P63/mmc Nb2AlC(0001) on Immm RbO(013) by ML-r2SCAN+rVV10 (remark: this method failed a lab check) => work of separation 0.57 J/m²
orthorhombic Mo2C(010)/monoclinic TaSb2(10-1) interface by ML-r2SCAN+rVV10 (remark: this method failed a lab check) => work of separation 2.47 J/m²
P4/nmm TmOI(001) on Cmc21 SrBi2Ta2O9(100) by ML-r2SCAN+rVV10 (remark: this method failed a lab check) => work of separation 0.26 J/m²
hexagonal CdS(10-10)/hexagonal Ru(0001) interface by ML-r2SCAN+rVV10 (remark: this method failed a lab check) => work of separation 1.99 J/m²
cubic SrF2(111)/monoclinic ScAl3N4(010) [wurtzite (11-20)] interface by ML-r2SCAN+rVV10 (remark: this method failed a lab check) => work of separation 1.08 J/m²
cubic ZnGa2O4(100)/trigonal SrMg2As2(0001) interface, fit 4 by ML-r2SCAN+rVV10 (remark: this method failed a lab check) => work of separation 1.87 J/m²
α-GaF3(01-12)/B3 BeTe(110) interface by ML-r2SCAN+rVV10 (remark: this method failed a lab check) => work of separation 0.92 J/m²
Pnma LaLuO3(001) on P63/mcm Zr5Si3(10-10) by ML-r2SCAN+rVV10 (remark: this method failed a lab check) => work of separation 2.55 J/m²